Surrogate-model predictions

formula	system	theory	result
monoclinic HfO2	substitutional lanthanum on the hafnium sublattice next to an extra, interstitial nitrogen atom	estimated HSE06	pair binding energy for a Fermi level at the host's own trapped hole's level 0.45 eV
corundum (Al2O3)	Li in place of one Al atom paired with substitutional P on the O sublattice	ML-HSE06	binding energy associated with Li_Al(+1) + P_O(+3) → Li_Al–P_O(+4) 5.81 eV
α-quartz SiO2	complex of copper replacing a silicon atom and an extra, interstitial lithium atom	surrogate HSE06	binding energy with pair and constituents neutral 7.62 eV